Estimated by a model fitted to DFT

{"formula": "α-quartz GeO2", "sg": "P3121", "case": "silicon on the oxygen site beside magnesium substituting for germanium", "xc": "estimated HSE06", "binding energy for Mg_Ge(-2) + Si_O(0) → Mg_Ge–Si_O(-2) [eV]": 0.41}
{"formula": "hafnon, HfSiO4", "case": "F_O-Na_Si pair", "xc": "ML-estimated HSE06", "charge-conserving binding energy for F_O(+1) + Na_Si(-3) → F_O–Na_Si(-2) [eV]": 2.6}
{"formula": "rutile SnO2", "sg": "P42/mnm", "case": "Sr on Sn's site next to a vacancy of O", "xc": "surrogate HSE06", "binding energy (positive if they attract) (Sr_Sn(0) + v_O(+2) → Sr_Sn–v_O(+2)) [eV]": 1.25}
{"formula": "beta-Ga2O3", "sg": "C2/m", "case": "C on O's site next to Mn on Ga's site", "xc": "estimated HSE06", "remark": "shallow levels aren't counted", "0/-1 ionization level above the VBM [eV]": 3.18}
{"formula": "c-In2O3", "case": "Si-on-O substitution adjacent to Ge substituting for In", "xc": "estimated HSE06", "charge-conserving binding energy for Ge_In(+1) + Si_O(+2) → Ge_In–Si_O(+3) [eV]": 0.84}
{"formula": "WSe2", "sg": "P63/mmc", "case": "interstitial Pt diffusion, bulk 2H, charge +2", "xc": "ML-r2SCAN", "long-range migration barrier [eV]": 1.3}
{"formula": "Hf0.5Zr0.5O2 in hafnia's polar orthorhombic form, with Hf and Zr in alternate (001) planes", "case": "nearest-neighbor pair of W at a Hf site and substitutional Al on the Hf sublattice", "xc": "surrogate HSE06", "remark": "shallow levels aren't counted", "ε(+2/+1) above the valence band maximum [eV]": 0.73}
{"formula": "3C-SiC", "sg": "F-43m", "case": "Be at an interstitial site in the first coordination shell of Mg substituting for C", "xc": "ML-predicted HSE06", "equilibrium binding energy at the conduction band's bottom [eV]": 3.04}
{"formula": "bixbyite Y2O3", "case": "1NN complex of the Al_Y substitutional defect with La at a site normally held by Y", "xc": "estimated HSE06", "remark": "shallow levels aren't counted", "+1/0 charge-state transition energy above the VBM [eV]": 0.89}
{"formula": "hexagonal La2O3", "case": "Al on La's site next to interstitial K", "xc": "surrogate HSE06", "energy lowering upon pairing, Al_La(0) + K_i(+1) → Al_La–K_i(+1) [eV]": 0.52}
{"formula": "LiTaO3", "sg": "R3c", "case": "Sn in interstitial configuration carrying total charge +4, rhombohedral", "xc": "ML-r2SCAN", "hopping barrier for long-range diffusion [eV]": 3.21}
{"formula": "bixbyite Sc2O3", "case": "Fe_Sc substitution paired with Te on the O site", "xc": "ML-estimated HSE06", "binding energy associated with Fe_Sc(-1) + Te_O(0) → Fe_Sc–Te_O(-1) [eV]": 1.25}
{"formula": "rutile TiO2", "case": "nearest-neighbour configuration of the C-on-Ti substitution and the C-on-Ti substitution", "xc": "ML-HSE06", "remark": "shallow levels aren't counted", "transition level above valence band (+4/+2) [eV]": 0.49}
{"formula": "monoclinic HfO2", "case": "one Fe atom in place of a host Hf atom paired with Sc on the Hf sublattice at nearest-neighbour distance", "xc": "ML-HSE06", "binding energy for all-neutral constituents [eV]": 0.56}
{"formula": "wurtzite GaN", "sg": "P63mc", "case": "one Cu atom in place of a host Ga atom paired with the Fe_Ga substitutional defect at nearest-neighbour distance", "xc": "surrogate HSE06", "neutral binding energy [eV]": 0.29}
{"formula": "Y3Al5O12", "sg": "Ia-3d", "case": "vacancy-assisted N on O sites (with V_O) in charge state +3, garnet", "xc": "surrogate r2SCAN", "hopping barrier for long-range diffusion [eV]": 1.72}
{"formula": "beta-Si3N4", "sg": "P63/m", "case": "Zr_Si substitution beside a Ti_Si substitution", "xc": "surrogate HSE06", "binding energy for all-neutral constituents [eV]": 0.09}
{"formula": "diamond (C)", "case": "empty C lattice site in the first coordination shell of one Ge atom in place of a host C atom", "xc": "surrogate HSE06", "binding energy (positive if they attract) (Fermi level at the valence band's top) [eV]": 5.58}
{"formula": "w-AlN", "case": "As on N's site next to Nb on Al's site", "xc": "ML-predicted HSE06", "pair binding energy (As_N(0) + Nb_Al(+1) → As_N–Nb_Al(+1)) [eV]": 0.65}
{"formula": "SiO2", "sg": "P3221", "case": "diffusing N interstitials [+1], α-quartz", "xc": "estimated r2SCAN", "migration barrier [eV]": 1.51}
{"formula": "monoclinic ZrO2", "case": "Ca_Zr-Te_O complex", "xc": "ML-predicted HSE06", "remark": "shallow levels aren't counted", "thermodynamic +4/+2 level above the valence band [eV]": 1.18}
{"formula": "2H-WS2", "sg": "P63/mmc", "case": "sulfur vacancy beside scandium at a tungsten site", "xc": "surrogate HSE06", "remark": "shallow levels aren't counted", "(-1/-2) level measured from the valence band maximum [eV]": 0.59}
{"formula": "bulk hexagonal BN", "case": "Sn on the B sublattice with substitutional C on the B site as its nearest neighbour", "xc": "surrogate HSE06", "pair binding energy at total charge -2 [eV]": 0.88}
{"formula": "SnO", "case": "Si_O–V_O pair in charge state -2, tetragonal", "xc": "ML-estimated r2SCAN", "migration enthalpy [eV]": 2.31}
{"formula": "MgO", "sg": "Fm-3m", "case": "empty Mg lattice site adjacent to a single S atom replacing O", "xc": "ML-predicted HSE06", "fixed-charge binding energy for S_O(0) + v_Mg(0) → S_O–v_Mg(0) [eV]": 3.45}
{"formula": "rhombohedral perovskite LaAlO3", "case": "C on the O site next to Nb substituting for La", "xc": "ML-HSE06", "binding energy for C_O(-2) + Nb_La(+1) → C_O–Nb_La(-1) [eV]": 1.41}
{"formula": "cuprite Cu2O", "case": "Ge_Cu substitution paired with Zn on the Cu site", "xc": "ML-predicted HSE06", "remark": "shallow levels aren't counted", "E(+1/0) − E_VBM [eV]": 1.26}
{"formula": "SiGe, ordered as zinc blende (the real alloy is random)", "case": "single H interstitial in the first coordination shell of an extra Fe atom between lattice sites", "xc": "estimated HSE06", "binding energy evaluated at the conduction band's bottom [eV]": 0.42}
{"formula": "diamond cubic Si", "sg": "Fd-3m", "case": "Be_Si-Cr_i pair", "xc": "ML-HSE06", "remark": "shallow levels aren't counted", "energy of the 0/-1 transition below the conduction band bottom [eV]": 0.68}
{"formula": "alpha-Al2O3", "case": "As at an O site paired with Zn substituting for Al", "xc": "ML-HSE06", "binding energy (positive if they attract) (As_O(-1) + Zn_Al(-1) → As_O–Zn_Al(-2)) [eV]": -0.25}
{"formula": "rhombohedral YOF", "case": "Lu(Y) diffusing via V(Y) in the -3 charge state", "xc": "ML-predicted r2SCAN", "long-range migration barrier [eV]": 3.17}
{"formula": "InP", "sg": "F-43m", "case": "Y atom at an interstitial site in charge state +3, zinc-blende", "xc": "ML-HSE06", "migration barrier [eV]": 1.67}